Learned estimates of DFT results for materials that may not exist (not first-principles results):

| crystal | space group | functional | predicted bandgap [eV] |
|---|---|---|---|
| Zn10H22Cl4N2Pt | P2_1/c | ML-HSE06 | 3.75 |